Crystal & Symmetry & Theory & Bulk modulus B0 [GPa] \\
\hline
monoclinic Ba3Ag2Al4 & C2/m & ML-r²SCAN & 35 \\